## Bi18 C3 S8 Sn1 Zr1 (#156), neutral missing bismuth atom, μ_Bi at the Bi-rich limit
ML-r2SCAN meta-GGA results
defect formation enthalpy ΔH_f: 0.40 eV

## Ca3 O7 Sn2 (#63), neutral missing oxygen atom, μ_O at the O-rich limit
ML-r2SCAN meta-GGA results
defect formation enthalpy ΔH_f: 4.60 eV

## Co1 Ga1 Sc2 (#225), neutral missing gallium atom, μ_Ga at the Ga-rich limit
ML-r2SCAN meta-GGA results
defect formation enthalpy ΔH_f: 2.42 eV

## Au3 Ba4 In1 (#25), neutral missing indium atom, μ_In at the In-rich limit
ML-r2SCAN meta-GGA results
defect formation enthalpy ΔH_f: 0.81 eV

## Hf14 S8 Zr7 (#187), neutral missing zirconium atom, μ_Zr at the Zr-rich limit
ML-r²SCAN+rVV10 results
defect formation enthalpy ΔH_f: 2.44 eV

## Cs3KHf2O6 (Ama2), neutral Hf vacancy, Hf-rich
ML-r2SCAN meta-GGA results
defect formation enthalpy ΔH_f: 14.21 eV

## La4NbN5 (I4/m), neutral N vacancy, N-rich
ML-r2SCAN meta-GGA results
defect formation enthalpy ΔH_f: 3.05 eV

## La3Sn5 (Cmcm), neutral La vacancy, La-rich
ML-r2SCAN meta-GGA results
defect formation enthalpy ΔH_f: 3.00 eV

## Ag4 Nb1 O7 Te1 (#227), neutral missing tellurium atom, μ_Te at the Te-rich limit
ML-r2SCAN meta-GGA results
defect formation enthalpy ΔH_f: 2.18 eV

## K2 La1 Ni1 (#63), neutral missing lanthanum atom, μ_La at the La-rich limit
ML-DFT (PBEsol) results
defect formation enthalpy ΔH_f: 1.57 eV

## Au2AgRhO6 (P21/c), neutral Ag vacancy, Ag-rich
ML-r2SCAN meta-GGA results
defect formation enthalpy ΔH_f: 1.59 eV

## Al2 O5 Si1 (#136), neutral missing silicon atom, μ_Si at the Si-rich limit
ML-r2SCAN meta-GGA results
defect formation enthalpy ΔH_f: 14.49 eV

## O7 Pb1 Ru2 Tl1 (#74), neutral missing oxygen atom, μ_O at the O-rich limit
ML-r2SCAN meta-GGA results
defect formation enthalpy ΔH_f: 0.34 eV

## Sn2ZnGeSe4 (Pmn21), neutral Ge vacancy, Ge-rich
ML-r2SCAN meta-GGA results
defect formation enthalpy ΔH_f: 0.55 eV

## B1 Ir3 Sc1 (#221), neutral missing iridium atom, μ_Ir at the Ir-rich limit
ML-r2SCAN meta-GGA results
defect formation enthalpy ΔH_f: 1.14 eV

## Nb3 S6 Si1 (#193), neutral missing silicon atom, μ_Si at the Si-rich limit
ML-r2SCAN meta-GGA results
defect formation enthalpy ΔH_f: 0.04 eV

## N3 Ta1 Ti1 (#63), neutral missing nitrogen atom, μ_N at the N-rich limit
ML-r2SCAN meta-GGA results
defect formation enthalpy ΔH_f: 0.57 eV

## Ca8 Ga4 O16 Se1 (#82), neutral missing oxygen atom, μ_O at the O-rich limit
ML-r2SCAN meta-GGA results
defect formation enthalpy ΔH_f: 2.59 eV

## PrAuSb2 (P4/nmm), neutral Au vacancy, Au-rich
ML-r²SCAN+rVV10 results
defect formation enthalpy ΔH_f: 0.51 eV

## Sn3 V5 (#193), neutral missing tin atom, μ_Sn at the Sn-rich limit
ML-r2SCAN meta-GGA results
defect formation enthalpy ΔH_f: 2.52 eV

## Bi3 Ni2 Zn1 (#62), neutral missing nickel atom, μ_Ni at the Ni-rich limit
ML-DFT (PBEsol) results
defect formation enthalpy ΔH_f: 0.39 eV

## As2 Ba1 Nb2 O11 (#166), neutral missing arsenic atom, μ_As at the As-rich limit
ML-r2SCAN meta-GGA results
defect formation enthalpy ΔH_f: 8.79 eV

## Pr1 Sc1 Si1 (#139), neutral missing silicon atom, μ_Si at the Si-rich limit
ML-r2SCAN meta-GGA results
defect formation enthalpy ΔH_f: 3.02 eV

## Ce3HfFeCu2S2 (Cm), neutral Cu vacancy, Cu-rich
ML-r2SCAN meta-GGA results
defect formation enthalpy ΔH_f: 0.67 eV

## Ta2CSe2 (P-3m1), neutral Ta vacancy, Ta-rich
ML-r²SCAN+rVV10 results
defect formation enthalpy ΔH_f: 4.92 eV

## La3 Pd1 (#221), neutral missing palladium atom, μ_Pd at the Pd-rich limit
ML-r2SCAN meta-GGA results
defect formation enthalpy ΔH_f: 2.10 eV

## ordered ZrVGa0.5Al0.5Bi (#187), neutral missing bismuth atom, μ_Bi at the Bi-rich limit
ML-r2SCAN meta-GGA results
defect formation enthalpy ΔH_f: 2.58 eV

## Au1 Cl3 Sc4 (#166), neutral missing chlorine atom, μ_Cl at the Cl-rich limit
ML-r²SCAN+rVV10 results
defect formation enthalpy ΔH_f: 3.71 eV

## Co1 Fe2 Ni2 Te1 (#176), neutral missing tellurium atom, μ_Te at the Te-rich limit
ML-r2SCAN meta-GGA results
defect formation enthalpy ΔH_f: 1.78 eV

## Ga1 Li1 V1 (#71), neutral missing gallium atom, μ_Ga at the Ga-rich limit
ML-r²SCAN+rVV10 results
defect formation enthalpy ΔH_f: 2.22 eV

## Al1 Ca2 Mg5 Sc4 (#134), neutral missing calcium atom, μ_Ca at the Ca-rich limit
ML-r2SCAN meta-GGA results
defect formation enthalpy ΔH_f: 1.51 eV

## As9 In16 N4 P3 (#215), neutral missing indium atom, μ_In at the In-rich limit
ML-r2SCAN meta-GGA results
defect formation enthalpy ΔH_f: 3.03 eV